compound & space group & method & ionic dielectric constant \\
\hline
ordered MgTe$_{0.8}$S$_{0.2}$ & No. 156 & ML-r²SCAN and r²SCAN+rVV10 & 2.5 \\
AsSe$_2$Tl & R-3m, no. 166 & ML-r²SCAN and r²SCAN+rVV10 & 141 \\
Zr$_{2}$Gd$_{2}$O$_{7}$ pyrochlore & - & ML-r²SCAN and HSE06 & 35 \\
Hg$_{9}$As$_{3}$S$_{12}$IBr$_{2}$ & No. 2 & ML-r²SCAN and r²SCAN+rVV10 & 10 \\
Ga$_{3}$Mn$_{3}$Y$_{9}$Se$_{7}$S$_{14}$ & No. 173 & ML-r²SCAN and HSE06 & 10 \\
CuGdO$_{3}$ & No. 167 & ML-r2SCAN & 26 \\
Ga$_{2}$V$_{2}$TiBaO$_{11}$ & No. 11 & ML-r2SCAN & 12 \\
Bi$_{2}$TeSe$_{2}$ & No. 160 & ML-r²SCAN and r²SCAN+rVV10 & 42 \\
Bi$_{7}$InSe$_{5}$S$_{7}$ & No. 2 & ML-r²SCAN and r²SCAN+rVV10 & 63 \\
GeBr$_{2}$ & No. 164 & ML-r²SCAN and r²SCAN+rVV10 & 33 \\
Ga$_{7}$InMn$_{4}$O$_{16}$ & No. 5 & ML-PBEsol+U & 6 \\
SrSnH$_{12}$P$_{6}$O$_{12}$ & No. 148 & ML-r²SCAN and r²SCAN+rVV10 & 2.4 \\
BAsP$_{2}$O$_{9}$ & No. 2 & ML-r2SCAN & 2.8 \\
Hf$_{2}$RaLiF$_{11}$ & No. 87 & ML-r2SCAN & 7 \\
Cu$_{3}$Fe$_{2}$I$_{10}$ & No. 164 & ML-r²SCAN and r²SCAN+rVV10 & 2.8 \\
Li$_{2}$Na$_{3}$Ge$_{3}$B$_{15}$C$_{2}$O$_{35}$ & No. 2 & ML-r2SCAN & 2.9 \\
AgBiO$_{2}$ & No. 11 & ML-r2SCAN & 17 \\
Sc3FeGaS7 & P-1 & ML-r²SCAN and HSE06 & 9 \\
IrAlTlO$_{6}$ & No. 163 & ML-r²SCAN and HSE06 & 11 \\
Sr3Cr2HfO9 & C2 & ML-r²SCAN+U and HSE06 & 36 \\
Sr$_{3}$GeO$_{5}$ & No. 215 & ML-r2SCAN & 9 \\
SrCaSb2O7 & P-1 & ML-r2SCAN & 11 \\
TaMgSbO$_{5}$ & No. 14 & ML-r²SCAN and r²SCAN+rVV10 & 13 \\
MgAcAsO & No. 129 & ML-r²SCAN and PBEsol+U & 12 \\
TlHfGeO5 & P-1 & ML-r²SCAN+U and HSE06 & 17 \\
C$_{10}$H$_{24}$BrS$_{2}$NaO$_{5}$ & No. 5 & ML-r²SCAN and r²SCAN+rVV10 & 1.5 \\
TiSr$_{3}$GeO$_{7}$ & No. 107 & ML-r²SCAN+U and PBEsol+U & 30 \\
GeCl$_{2}$ & No. 186 & ML-r²SCAN and r²SCAN+rVV10 & 44 \\
Ta$_{2}$DySmO$_{8}$ & No. 1 & ML-r2SCAN & 15 \\
GeMnO$_5$Ti & Pnma, no. 62 & ML-PBEsol+U & 11 \\
RbCaO$_{3}$ & No. 38 & ML-r2SCAN & 5 \\
ReCa$_{3}$Sr$_{2}$B$_{4}$O$_{13}$ & No. 74 & ML-r²SCAN+U and HSE06 & 7 \\